Machine-learning estimates, not calculations

[ML-estimated HSE06] monoclinic HfO2 (P21/c), interstitial K next to interstitial N: charge-neutral pair binding energy = 3.6 eV
[ML-estimated HSE06] wurtzite AlN (P63mc), single N interstitial adjacent to an interstitial Fe atom: binding energy (positive if they attract) (Fe_i(+1) + N_i(-1) → Fe_i–N_i(0)) = 1.77 eV